These calculated values have been blurred a little, so none is exact.

Density functional theory with approximate HSE06 puts the binding energy (positive if they attract) (between neutral defects) for Lu on Hf's site next to Ti on Hf's site in monoclinic HfO2 (P21/c) at 0.24 eV.
With the approximate r2SCAN functional, the conduction band offset (In0.5Al0.5As less InP) for the interface of In0.5Al0.5As on InP(001) works out to 0.3 eV.
For Mg migration by the vacancy mechanism in AlAs (F-43m, zinc-blende, on Al's site, paired with a vacancy of Al, charge -4) (remark: The guest and the vacancy have formal charges of one sign, so they may repel, and be kept together only by the definition; In r2SCAN a form with the empty site further from the guest, or the host further rearranged, lies up to 0.3 eV below the lowest compact form; The r2SCAN search in 216 sites also met a path whose top is at only about 1.5 eV), we find the approximate HSE06 top of the highest hop in which the guest moves to be 1.0 eV.
Result for P<sub>i</sub> diffusion in Ga<sub>2</sub>O<sub>3</sub> (C2/m, no. 12, β-phase, triply positive), approximate r2SCAN level, migration barrier (along [0 1 0]): about 2.13 eV.
The hole barrier obtained with approximate r²SCAN with HSE06 band edges for Si(001) covered by ErSi, with interfacial F (remark: this method failed its lab check; 4f levels left out) is about 0.41 eV.
If approximate r2SCAN is used for Al on Si's site next to interstitial Na in alpha-quartz SiO2 (P3221), the resulting transition level above valence band (+1/0) is about -0.3 eV.
Approximate HSE06 partition energy (inside Si0.5Ge0.5 less inside Si) for B replacing Ge or Si at the interface between Si<sub>0.5</sub>Ge<sub>0.5</sub> and the Si(111) substrate (1.95×10¹⁴ per cm²) (remark: the alloy is an ordered stand-in): -0.42 eV.
Q: What is the approximate r2SCAN segregation energy (from the interior of Si) for C in place of Ge or Si at the interface of Si on Si0.75Ge0.25(001) (1.66×10¹⁴ per cm²) (remark: the alloy is an ordered stand-in)? A: about -0.06 eV.
Approximate PBE0 predicts the transition level above valence band (0/-1) for a defect pair of a silver substitutional on zinc and a nitrogen substitutional on oxygen in wurtzite ZnO (P6<sub>3</sub>mc, no. 186) to be about 1.73 eV.
Turning to H-terminated diamond(110) covered by Yb<sub>3</sub>Si<sub>5</sub> (remark: this method failed its lab check), the approximate r²SCAN with HSE06 band edges electron barrier amounts to 3.85 eV.
With exchange and correlation described by approximate r2SCAN, the free energy of segregation to grain boundaries for Zn in Ag at 550 K is -0.08 eV.
For the phosphorus impurity occupying silicon site 4 in plane 2, surrounded by 4 Si, at an amorphous Pt<sub>0.50</sub>Si<sub>0.50</sub> contact on silicon (sample 2), the approximate r²SCAN (VASP, unrelaxed) shift of the electron barrier is -0.36 eV.
Note that the approximate r2SCAN transition level above valence band (-1/-3) for a tungsten substitutional on hafnium in ordered Hf<sub>0.5</sub>Zr<sub>0.5</sub>O<sub>2</sub> (Pc, no. 7, an ordered alloy) (remark: some electrons of W_Hf(-3) may be the host's own) is 3.8 eV.
The approximate HSE06 energy relative to the main interface site (in place of P, in the interior of In0.5Ga0.5P) for Se_P at the In<sub>0.5</sub>Al<sub>0.5</sub>P/In<sub>0.5</sub>Ga<sub>0.5</sub>P(001) interface (1.55×10¹⁴ per cm²) is -0.01 eV.
For the AlP<sub>0.125</sub>As<sub>0.875</sub>/Ga<sub>0.9375</sub>In<sub>0.0625</sub>As interface grown on GaAs(001), we find the approximate HSE06 + spin-orbit coupling hole barrier from the first layer into the second to be about -0.6 eV.
